Task: estimate the ML-r²SCAN result for AgAu4La2SrZn7 (No. 129).
Answer: estimated band gap 0.00 eV

Task: estimate the ML-r²SCAN result for Al2Cl12Cs4I2Na2Pt (No. 4).
Answer: estimated band gap 2.18 eV

Task: estimate the ML-r²SCAN result for AgGeNi2P2 (No. 156).
Answer: estimated band gap 0.00 eV

Task: estimate the ML-r²SCAN result for CaO4Os (No. 63).
Answer: estimated band gap 0.00 eV

Q: What does ML-r²SCAN+rVV10 give for Ge7P12Ra (No. 148)?
A: The estimated band gap is 1.28 eV.

Q: What does ML-r²SCAN give for LuO4Sm (No. 8) (remark: 4f levels left out)?
A: The estimated band gap is 4.35 eV.

Task: estimate the ML-r²SCAN result for Na16Hg3Te8 (R-3m).
Answer: estimated band gap 1.64 eV

Q: What does ML-r²SCAN give for Sc4PdGa3 (Pmm2)?
A: The estimated band gap is 0.00 eV.